# Surrogate-model predictions

[ML-DFT (r2SCAN)] Na6OS2 (P-3m1): hole mass = 4 m_e
[ML-DFT (r2SCAN)] amorphous Sc44Al36As20 oxynitride with 21% N (remark: a learned potential made the glass): formation energy = -2.7 eV/atom
[ML-r2SCAN with hybrid band edges] amorphous Hf0.6Ga0.4O1.1N0.47/ML MoS2 interface (remark: a learned potential made the glass; this method failed a lab check): electron barrier = 1.6 eV
[ML-r2SCAN with HSE06 band edges] InGaAs2(001)–Re2P interface (remark: this method failed a lab check): electron barrier = 0.0 eV